# Estimates from a network trained on simulations for known or invented materials (not simulated directly)

We ran ML-DFT (r2SCAN) on a strontium metaniobate(010) slab in Pbam, #55 (from the bulk band edges) and found that its E_vac − E_VBM is 6.16 eV.